# Surrogate-model predictions for known or invented materials (not calculations)

Within ML-r2SCAN+rVV10, Pnma IrSi(011) on F-43m Li2AgSb(110) (remark: this method failed a lab check) is found to have a work of interfacial separation of 1.59 J/m².
Within ML-r2SCAN+rVV10, a film of tetragonal BaTiO3(100) on cubic Xe(100), lattice match 2 (remark: this method failed a lab check) is found to have a work of interfacial separation of 0.22 J/m².
I41/amd Sn(100) on P-43m Cu3TaSe4(100) was studied in ML-r2SCAN+rVV10 (remark: this method failed a lab check), where its work of interfacial separation equals 0.70 J/m².
Within ML-r2SCAN+rVV10, a film of hexagonal Sr(0001) on cubic ZnGa2O4(100) (remark: this method failed a lab check) is found to have a work of interfacial separation of 2.98 J/m².
Within ML-r2SCAN+rVV10, Cmcm Sr2Ta2O7(010) on Immm CsS(011) (remark: this method failed a lab check) is found to have a work of interfacial separation of 0.48 J/m².
Within ML-r2SCAN+rVV10, a film of tetragonal Nb5Si3(100) on orthorhombic Ca2Sn(001) (remark: this method failed a lab check) is found to have a work of interfacial separation of 2.11 J/m².
Within ML-r2SCAN+rVV10, Fm-3m CoSi2(111) on Fm-3m KBr(100) (remark: this method failed a lab check) is found to have a work of interfacial separation of 0.26 J/m².
a film of trigonal Ba5Ta4O15(0001) on hexagonal Tc(0001) was studied in ML-r2SCAN+rVV10 (remark: this method failed a lab check), where its work of interfacial separation equals 1.19 J/m².
a film of tetragonal Nb4O5(101) on hexagonal PrBr3(10-10) was studied in ML-r2SCAN+rVV10 (remark: this method failed a lab check), where its work of interfacial separation equals 0.56 J/m².
Fm-3m Mg2Si(110) on Pm-3m BaSnO3(110), fit 2 was studied in ML-r2SCAN+rVV10 (remark: this method failed a lab check), where its work of interfacial separation equals 2.20 J/m².
Within ML-r2SCAN+rVV10, Fd-3m LaRh2(100) on I4/mmm K2HgO2(110) (remark: this method failed a lab check) is found to have a work of interfacial separation of 1.78 J/m².
Within ML-r2SCAN+rVV10, a film of tetragonal SnF4(001) on tetragonal MgH2(100) (remark: this method failed a lab check) is found to have a work of interfacial separation of 1.17 J/m².